A machine-learned model estimated all of the following values to approximate the stated functional; they are not calculations or measurements. Some random noise has been added.

The entry for the vacancy-centred SbV cluster in germanium with the N_i defect attached records the surrogate HSE06 attachment energy (one extra neutral interstitial joining a neutral cluster, positive if bound) as 2.80 eV.
At the surrogate HSE06 level, the pair binding strength (energy by which the neutral pair lies below its separate neutral constituents) for substitutional P on the Ge site in the first coordination shell of the La-on-Ge substitution in germanium is about 1.72 eV.
For reference, the surrogate HSE06 neutral-pair binding energy for a defect pair in silicon with Cd at a site normally held by Si next to Sn substituting for Si is 0.3 eV.
The entry for a defect pair in SiGe, ordered as zinc blende (the real alloy is random) with interstitial F next to one H atom in place of a host Ge atom records the surrogate HSE06 defect-pair binding energy (all species neutral, positive for attraction) as 2.2 eV.
The surrogate HSE06 value of the association energy (energy released on pairing, with all species neutral) for SiGe (F-43m) containing Ta at an interstitial site and the N_i defect as nearest neighbours is about 1.8 eV.
System: substitutional Ag on the Ge site adjacent to substitutional B in germanium; functional: surrogate HSE06; association energy (energy released on pairing, with all species neutral): 0.0 eV.
As for the Zr_Si substitutional defect adjacent to interstitial Hf in silicon, the neutral-pair binding energy (positive when the pair is more stable than its separate neutral parts) with surrogate HSE06 comes out at 1.4 eV.
This section concerns the first-neighbour pair formed by one Sr atom in place of a host Si atom and Fe on a host lattice site in Si (Fd-3m), whose complex binding energy (sum of the two neutral formation energies minus that of the neutral pair) in surrogate HSE06 is 1.81 eV.
For substitutional C on the Ge site adjacent to the Zn interstitial in Ge, the pair binding energy (energy of the isolated neutral defects minus that of the neutral pair) at the surrogate HSE06 level of theory is 0.55 eV.
With the surrogate HSE06 functional, the binding energy (separated minus paired, all defects neutral) for silicon in which a vacant lattice site has captured one Ni atom in an interstitial position works out to 3.50 eV.
For a complex of one vacancy and two Bi and two B on adjoining lattice sites in Si (remark: all defects neutral), the overall binding energy at the surrogate HSE06 level of theory is 5.4 eV.
We consider an extra B atom between lattice sites as a nearest neighbour of a single Ga atom replacing Si in SiGe (F-43m), for which the surrogate HSE06 neutral-state binding energy is about 1.2 eV.
